Na4(AsO4)(OH) (space group Pnma, #62)
functional: ML-HSE06
electronic permittivity: 2.37

KCu2AsS3 (space group P-1, #2), (010) slab, from the bulk band edges
functional: ML-HSE06
ionization energy: 5.01 eV

cobalt(II,III) oxide (Co3O4) (space group Fd-3m, #227)
functional: ML-PBEsol
shear modulus: 82 GPa

lithium hexahydroxostannate (Li2Sn(OH)6) (space group P2_1, #4)
functional: ML-r2SCAN
remark: without LO-TO splitting
highest zone-center phonon: 3691 cm⁻¹

HoBi2O4At (space group P4/mmm, #123)
functional: ML-r2SCAN
remark: 4f levels left out
predicted band gap: 1.21 eV

samarium orthoantimonate (SmSbO4) (space group P6_3/mcm, #193), at 300 K
functional: ML-r2SCAN
isotopically pure lattice thermal conductivity: 10.3 W/(m K)

1L-GaTe in contact with TiN(110)
functional: ML-r²SCAN+rVV10 with HSE06 band edges
remark: this method failed a lab check
electron barrier: 0.44 eV

Ca3SiO(100) deposited on Si2CN4(100)
functional: ML-r²SCAN+rVV10 with HSE06 band edges
valence offset (film less substrate): 3.59 eV

a-Hf26K8.4B3.8O61.8
functional: ML-r²SCAN with HSE06's shift
remark: a learned potential made the glass; this method failed a lab check
predicted Tauc gap: 5.53 eV

V12C3N (space group P-1, #2), (1-10) slab
functional: ML-RPBE
adsorption energy of H by RPBE: -1.03 eV

1L-GaTe in contact with NbC(100)
functional: ML-r²SCAN+rVV10 with HSE06 band edges
remark: this method failed a lab check
electron barrier: 0.30 eV

Li8CrO6 (space group P63cm)
functional: ML-HSE06, on the structure from r²SCAN+U+rVV10
electronic permittivity: 2.98

ScPtSb(110)/CoGe(001)
functional: ML-r²SCAN+rVV10
remark: this method failed a lab check
work of separation: 2.77 J/m²

a-Si27.2Ti8.6Lu1.5O40.8N22
functional: ML-r2SCAN
remark: a learned potential made the glass
formation energy: -2.23 eV/atom

AuAsSe (space group P2_1/c, #14)
functional: ML-r²SCAN+rVV10
remark: without LO-TO splitting
highest zone-center phonon: 257 cm⁻¹

Ca3Si (space group Pnma, #62)
functional: ML-r2SCAN
plasma frequency: 0.83 eV